Machine-learning estimates, not calculations

Within estimated r2SCAN+rVV10, orthorhombic CaTi2O4 (021)/cubic FeCo (110) is found to have an interfacial work of separation of 3.55 J/m2. fcc Pt (110)/triclinic CaGe2O5 (100) was studied in estimated r2SCAN+rVV10 (remark: this method failed a lab check: work of separation), where its interfacial work of separation equals 1.06 J/m2. Within estimated r2SCAN+rVV10, rock-salt NdTe (100)/cubic LiCl (100) (remark: this method failed a lab check: work of separation) is found to have an interfacial work of separation of 0.3 J/m2. Within estimated r2SCAN+rVV10, tetragonal TiAl (110)/tetragonal TaO2 (100) is found to have an interfacial work of separation of 2.24 J/m2. Within estimated r2SCAN+rVV10, a Hf (0001)/TiSi2 (010) (C49 structure) stack (remark: this method has passed no lab check, and failed one on pairs that react) is found to have an interfacial work of separation of 3.9 J/m2. an Al (001)/Sr-terminated SrMoO3 (001) (cubic perovskite type) stack was studied in estimated r2SCAN+rVV10 (remark: this method has passed no lab check, and failed one on pairs that react), where its interfacial work of separation equals 0.94 J/m2. orthorhombic NiGe (101)/orthorhombic VB (010) was studied in estimated r2SCAN+rVV10, where its interfacial work of separation equals 4.37 J/m2. Pm-3n V3Sn(100) on I4/mmm VNi3(001) was studied in estimated r2SCAN+rVV10, where its interfacial work of separation equals 4.68 J/m2. Mg(0001) on AlF3(01−12) (rhombohedral trifluoride structure) was studied in estimated r2SCAN+rVV10 (remark: this method failed a lab check: a work of adhesion's change between two substrates), where its interfacial work of separation equals 0.49 J/m2. Ce(111) on Ga-ended Ti2GaC(0001) (211 MAX structure) was studied in estimated r2SCAN+rVV10 (remark: this method has passed no lab check, and failed one on pairs that react), where its interfacial work of separation equals 2.83 J/m2. a W (110)/N-terminated Ta2N (11−21) (ε-Fe2N type) stack was studied in estimated r2SCAN+rVV10 (remark: this method has passed no lab check, and failed one on pairs that react), where its interfacial work of separation equals 3.93 J/m2. Within estimated r2SCAN+rVV10, monoclinic Pd5B2 (100)/hexagonal MoC (10-10) is found to have an interfacial work of separation of 3.6 J/m2. Within estimated r2SCAN+rVV10, cubic Li2S (110)/cubic MgTe2 (110) is found to have an interfacial work of separation of 0.54 J/m2. tetragonal Pr2O2Te (101)/orthorhombic GeSe (100) was studied in estimated r2SCAN+rVV10, where its interfacial work of separation equals 0.5 J/m2. Within estimated r2SCAN+rVV10, hexagonal Hf (0001)/orthorhombic IrGe (011) is found to have an interfacial work of separation of 4.29 J/m2. Cmcm ZrSi(010) on P42/n Zr3Ge(100) was studied in estimated r2SCAN+rVV10, where its interfacial work of separation equals 3.1 J/m2. Within estimated r2SCAN+rVV10, delafossite PtCoO2 (0001)/tetragonal WSi2 (110) is found to have an interfacial work of separation of 5.73 J/m2. Fm-3m TbTe(100) on Ia-3 Mg3P2(100) was studied in estimated r2SCAN+rVV10 (remark: this method failed a lab check: work of separation), where its interfacial work of separation equals 0.78 J/m2. bcc V (110)/tetragonal ZnP2 (001) was studied in estimated r2SCAN+rVV10 (remark: this method failed a lab check: work of separation), where its interfacial work of separation equals 2.47 J/m2. Within estimated r2SCAN+rVV10, B2 TiRe (110)/rhombohedral Ca2Pt3O8 (0001) (remark: this method failed a lab check: work of separation) is found to have an interfacial work of separation of 3.92 J/m2. tetragonal TiAl (001)/chalcopyrite AgAlTe2 (103) was studied in estimated r2SCAN+rVV10 (remark: this method failed a lab check: work of separation), where its interfacial work of separation equals 2.74 J/m2. Within estimated r2SCAN+rVV10, orthorhombic Sr3GeO (100)/rhombohedral RbHoS2 (0001) is found to have an interfacial work of separation of 0.94 J/m2. Within estimated r2SCAN+rVV10, Cmcm CaAg(010) on Fm-3m PbTe(100) (remark: this method failed a lab check: work of separation) is found to have an interfacial work of separation of 1 J/m2. Within estimated r2SCAN+rVV10, hexagonal CdSe (10-10)/orthorhombic Ag2BaSnS4 (001) is found to have an interfacial work of separation of 0.47 J/m2. Within estimated r2SCAN+rVV10, cubic DyH2 (111)/hexagonal WS2 (0001) (remark: this method failed a lab check: work of separation) is found to have an interfacial work of separation of 0.79 J/m2. fcc Rh (111)/orthorhombic Cr3C2 (001) was studied in estimated r2SCAN+rVV10, where its interfacial work of separation equals 5.25 J/m2. Within estimated r2SCAN+rVV10, cubic TiN (100)/cubic LaPt2 (100) is found to have an interfacial work of separation of 1.76 J/m2. cubic ZnS (110)/orthorhombic SiS2 (110) was studied in estimated r2SCAN+rVV10, where its interfacial work of separation equals 0.17 J/m2. P63/mmc Tm(0001) on Fm-3m SrO(100) was studied in estimated r2SCAN+rVV10 (remark: this method failed a lab check: work of separation), where its interfacial work of separation equals 1.26 J/m2. orthorhombic Y4C5 (010)/orthorhombic InPO4 (010) was studied in estimated r2SCAN+rVV10 (remark: this method failed a lab check: work of separation), where its interfacial work of separation equals 2.86 J/m2. I41/amd Sn(101) on I41/amd ScVO4(100) was studied in estimated r2SCAN+rVV10 (remark: this method failed a lab check: work of separation), where its interfacial work of separation equals 0.46 J/m2. Within estimated r2SCAN+rVV10, Pbcn W2C(101) on Fm-3m Rb2PbCl6(111) (remark: this method failed a lab check: work of separation) is found to have an interfacial work of separation of 2.59 J/m2.